Machine-learning estimates, not calculations

| Crystal | Functional | Remark | Result |
|---|---|---|---|
| LaSn3(110)/Ca2SnO4(101) interface | surrogate r2SCAN+rVV10 | this method failed a lab check: work of separation | work of separation (WoS) 1.31 J/m2 |
| YGe(001)/NiS(11-20) interface | surrogate r2SCAN+rVV10 | - | work of separation (WoS) 2.25 J/m2 |
| I-42m Cu2HgGeS4(001) on I4/m Ba2CaWO6(110) | surrogate r2SCAN+rVV10 | - | work of separation (WoS) 0.87 J/m2 |
| Nb3Sn(100)/ZrNi3(10-10) interface | surrogate r2SCAN+rVV10 | - | work of separation (WoS) 4.15 J/m2 |
| RhTe(10-11)/Sb(0001) interface | surrogate r2SCAN+rVV10 | - | work of separation (WoS) 1.23 J/m2 |
| AuI(001)/NaH(100) interface | surrogate r2SCAN+rVV10 | - | work of separation (WoS) 0.18 J/m2 |
| Cu3Au(111) deposited on Ta2C(0001) | surrogate r2SCAN+rVV10 | this method has passed no lab check, and failed one on pairs that react | interfacial cleavage energy 4.32 J/m2 |
| I4/mcm W5Si3(100) on P4/mmm BaNb7O9(001) | surrogate r2SCAN+rVV10 | - | work of separation (WoS) 1.65 J/m2 |